Please note that all values here are machine-learned estimates of the indicated method's results, not actual calculations or measurements. Some random noise has been added.

Going by surrogate DFT-HSE06, the binding energy (positive if they attract) (between neutral defects) for substitutional Cr neighboring substitutional Mg in diamond cubic Si (Fd-3m, cubic) should be 1.38 eV.
The surrogate DFT-HSE06 prediction for the binding energy (positive if they attract) (between neutral defects) of a defect pair of substitutional N and substitutional Ca in diamond-cubic germanium is 2.8 eV.
Applied to a vacancy whose nearest neighbours include two B in diamond cubic Si (Fd-3m) with an interstitial vanadium atom attached, surrogate DFT-HSE06 gives the neutral-interstitial binding energy as 4.2 eV.
Within the surrogate DFT-HSE06 approximation, the interstitial detachment energy (cost of moving the added interstitial far from the cluster, all species neutral) for interstitial vanadium bound to a vacancy with four Te on neighbouring lattice sites in diamond-cubic Ge (Fd-3m) takes the value 1.31 eV.
The table lists the surrogate DFT-HSE06 Eb (neutral defects, positive means attraction) for substitutional Re next to the Co interstitial in diamond cubic Si as about 1.7 eV.
Method: surrogate DFT-HSE06; property: binding energy of the added interstitial; structure: the vacancy-centred C4V cluster in diamond cubic Si (Fd-3m) with tantalum at an interstitial site attached (remark: all defects neutral); value: 3.83 eV.
The short answer is that the surrogate DFT-HSE06 pairing energy for neutral pair from neutral constituents (positive means attraction) for Ru$_{Si}$-Be$_{Si}$ in zinc-blende SiGe (an ordered alloy) is 0.1 eV.
Question: For the (H$_{\mathrm{Si}}$–Hf$_{\mathrm{i}}$) defect complex in zinc-blende SiGe (ordered alloy structure), what is the E$_{bind}$ (neutral pair from neutral constituents, isolated defects minus complex) in surrogate DFT-HSE06? Answer: 2.7 eV.
Within the surrogate DFT-HSE06 approximation, the neutral-interstitial binding energy for an extra zinc atom between lattice sites held at a vacant site bordered by three Ge in substitutional positions in Si takes the value about 5.2 eV.
The trap binding energy (last interstitial only, all species neutral, positive if trapped) for interstitial fluorine trapped by the B3V cluster in Si (silicon), according to surrogate DFT-HSE06, is 3.64 eV.
Density functional theory with surrogate DFT-HSE06 puts the binding energy Eb (> 0 is attractive) for neutral defects for the Ga-Ag pair (GaGe–AgGe) in α-Ge at 0.18 eV.
The value we adopt for the surrogate DFT-HSE06 E_b (neutral defects, positive = bound) of the Cl_i-Co_Ge complex in α-Ge is 0.9 eV.
The surrogate DFT-HSE06 data give the trap binding energy (last interstitial only, all species neutral, positive if trapped) for an interstitial manganese atom attached to a dopant-vacancy complex of composition Ge2V in diamond cubic Si as about 3.9 eV.
